Estimates for ideal, clean interfaces

ML-predicted r2SCAN+rVV10 gives MgF2(110) [P42/mnm] on MgB7(011) [Imma] a work of separation per unit area of 1.17 J/m².
ML-predicted r2SCAN+rVV10 gives InTe(110) [Fm-3m] on FeAl3Si2(110) [Pbcn] a work of separation per unit area of 1.21 J/m².
ML-predicted r2SCAN+rVV10 predicts that Pt2Si3(0001) [P63/mmc] on Zr3AlN(021) [Cmcm] has a work of separation per unit area of 3.69 J/m².
ML-predicted r2SCAN+rVV10 predicts that ThIr5(0001) [P6/mmm] on AlTi4N3(0001) [P63/mmc] has a work of separation per unit area of 6.95 J/m².
ML-predicted r2SCAN+rVV10 predicts that PtSb(10-10) [P63/mmc] on In(101) [I4/mmm] has a work of separation per unit area of 1.29 J/m².
ML-predicted r2SCAN+rVV10 gives In(101) [I4/mmm] on PbI2(0001) [P63mc] (remark: this method failed a lab check: work of separation) a work of separation per unit area of 0.25 J/m².
ML-predicted r2SCAN+rVV10 predicts that Ti5Si4(101) [P41212] on Pt5Se4(001) [P21/c] has a work of separation per unit area of 2.43 J/m².
ML-predicted r2SCAN+rVV10 gives TiIr3(111) [Pm-3m] on Ta(100) [Im-3m] a work of separation per unit area of 5.24 J/m².
ML-predicted r2SCAN+rVV10 predicts that Ia-3 Pr2O3(110) on P-4m2 InGaP2(112) [zincblende (110)] has a work of separation per unit area of 1.45 J/m².
ML-predicted r2SCAN+rVV10 predicts that CuAl2(101) [I4/mcm] on Sc2C(0001) [P-3m1] has a work of separation per unit area of 2.87 J/m².
ML-predicted r2SCAN+rVV10 predicts that Ce(001) on LaScO3(010) (orthorhombic perovskite structure) (remark: this method failed a lab check: a work of adhesion's change between two substrates) has an interface separation energy of 2.23 J/m².
ML-predicted r2SCAN+rVV10 predicts that Be(0001) [P63/mmc] on Pd3P2S8(0001) [P-3m1] (remark: this method failed a lab check: work of separation) has a work of separation per unit area of 0.95 J/m².
ML-predicted r2SCAN+rVV10 predicts that SrPd5(10-10) [P6/mmm] on Ti3SiC2(0001) [P63/mmc] has a work of separation per unit area of 5.12 J/m².
ML-predicted r2SCAN+rVV10 predicts that PtTe2(0001) [P-3m1] on CoO(100) [Fm-3m] (remark: this method failed a lab check: work of separation) has a work of separation per unit area of 0.69 J/m².
ML-predicted r2SCAN+rVV10 gives ZnGa2O4(110) [Fd-3m] on ZnSe(110) [F-43m] a work of separation per unit area of 1.01 J/m².
ML-predicted r2SCAN+rVV10 predicts that P-421c Pd4Se(110) on Cmc21 Ag5SbS4(110) (remark: this method failed a lab check: work of separation) has a work of separation per unit area of 2.03 J/m².